Surrogate-model predictions

At the ML-HSE level, the Br_N–Sn_Al complex in wurtzite AlN shows a binding energy Eb (isolated defects minus complex) for n-type limit, EF = Ec of 1.11 eV.

According to ML-HSE, the Sb_Si–Sc_Si complex in 4H-SiC (P63mc, #186) has a binding energy Eb (isolated defects minus complex) for p-type limit, EF = Ev of 0.03 eV.

At the ML-HSE level, the N_O–Na_i complex in ZrHfO4 (Pc, #7) (ordered alloy) shows a binding energy Eb (isolated defects minus complex) for N_O^{-1} + Na_i^{0} -> (N_O–Na_i)^{-1} of 0.14 eV.

According to ML-estimated HSE, the C_Si–F_Ge complex in zinc blende SiGe (ordered alloy) has a binding energy Eb (isolated defects minus complex) for EF = Ev + Eg/2 of 0.93 eV.

According to estimated HSE, the Sn_Hf–Na_i complex in monoclinic HfO2 has a binding energy Eb (isolated defects minus complex) for Sn_Hf^{0} + Na_i^{+1} -> (Sn_Hf–Na_i)^{+1} of 0.19 eV.

At the ML-predicted HSE level, the Zn_Ge–Na_i complex in Ge-I shows a binding energy Eb (isolated defects minus complex) for neutral pair from neutral constituents of 1.46 eV.

At the surrogate HSE level, the Ag_Si–Ag_Si complex in diamond cubic Si shows a binding energy Eb (isolated defects minus complex) for Ag_Si^{-1} + Ag_Si^{0} -> (Ag_Si–Ag_Si)^{-1} of 1.82 eV.

At the ML-HSE level, I on O's site next to Si on Ge's site in alpha-quartz GeO2 (P3121) shows a binding energy Eb (isolated defects minus complex) for I_O^{+1} + Si_Ge^{0} -> (I_O–Si_Ge)^{+1} of 0.01 eV.

According to estimated HSE, interstitial C next to interstitial vanadium (V, which isn't a vacancy) in α-quartz SiO2 (P3221) has a binding energy Eb (isolated defects minus complex) for C_i^{0} + vanadium_i^{0} -> (C_i–vanadium_i)^{0} of 3.94 eV.

According to estimated HSE, the F_N–Ge_B complex in h-BN (P63/mmc, #194) has a binding energy Eb (isolated defects minus complex) for F_N^{0} + Ge_B^{+1} -> (F_N–Ge_B)^{+1} of 3.88 eV.

According to surrogate HSE, Li on Al's site next to Li on Al's site in alpha-Al2O3 (R-3c) has a binding energy Eb (isolated defects minus complex) for neutral pair from neutral constituents of 1.42 eV.

At the ML-estimated HSE level, F on O's site next to interstitial Li in beta-Ga2O3 (C2/m) shows a binding energy Eb (isolated defects minus complex) for F_O^{+1} + Li_i^{+1} -> (F_O–Li_i)^{+2} of -0.39 eV.

According to ML-HSE, interstitial Cl next to interstitial Li in zinc-blende GaAs (F-43m) has a binding energy Eb (isolated defects minus complex) for p-type limit, EF = Ev of 0.01 eV.

According to ML-HSE, the B_C–Zn_C complex in cubic diamond (C) has a binding energy Eb (isolated defects minus complex) for EF = Ev + Eg/2 of 0.14 eV.

According to ML-predicted HSE, the As_In–Cr_i complex in bixbyite In2O3 has a binding energy Eb (isolated defects minus complex) for Fermi level at the host's own trapped hole's level of -1.38 eV.

According to ML-HSE, the Ti_Ga–F_i complex in wurtzite GaN has a binding energy Eb (isolated defects minus complex) for EF = Ev + Eg/2 of 0.97 eV.